Approximate values from a learned model for possibly hypothetical materials

Sr4Al6Ir3 (space group P-62c, #190)
functional: ML-r2SCAN
imaginary dielectric function ε_2 (interband only) at 0.5 eV: 61

CaScSn3 (space group I4mm, #107)
functional: ML-r2SCAN
imaginary dielectric function ε_2 (interband only) at 0.5 eV: 53

Ca4Zn4Ga4PdPt6O (space group P-1, #2)
functional: ML-r2SCAN
imaginary dielectric function ε_2 (interband only) at 0.5 eV: 82

WZn3Sn2 (space group P4/mmm)
functional: ML-r2SCAN
imaginary dielectric function ε_2 (interband only) at 0.5 eV: 38.6

NiCuGe2 (space group Pmma, #51)
functional: ML-r2SCAN
imaginary dielectric function ε_2 (interband only) at 0.5 eV: 69

Eu3Al10In3Co5 (space group R-3m, #166)
functional: ML-r2SCAN
imaginary dielectric function ε_2 (interband only) at 0.5 eV: 63

Sr5Sm4Zn (space group P4/mmm, #123)
functional: ML-r2SCAN
imaginary dielectric function ε_2 (interband only) at 0.5 eV: 56

Zr9Mn2Nb3Zn6Ga2 (space group Pmn2_1, #31)
functional: ML-r2SCAN
imaginary dielectric function ε_2 (interband only) at 0.5 eV: 80